Learned estimates of DFT results for materials that may not exist (not simulated directly)

Q: What does ML-DFT-r2SCAN give for Co₅AlTe₂ [P3̄m1]?
A: The ρ_0λ along the best axis is 16 ×10⁻¹⁶ Ω m².